Within ML-r2SCAN+rVV10 with HSE06 band edges, P_i in cadmium germanium phosphide (space group I-42d, no. 122) (in the growth that favours it most) (remark: further charges may be stable) is found to have a defect formation energy of the 0 charge state for E_F at the valence band edge of 2.8 eV.
Within ML-r²SCAN, Tl12Ru3O17 (space group Immm) is found to have a total magnetic moment per atom of 0.00 μB/atom.